Machine-learning estimates, not calculations

## HfO2 [Pca21], 1NN complex of Al at a site normally held by Hf with Fe on the Hf sublattice
ML-estimated HSE06 results
reaction energy gain for Al_Hf(0) + Fe_Hf(+1) → Al_Hf–Fe_Hf(+1): 0.5 eV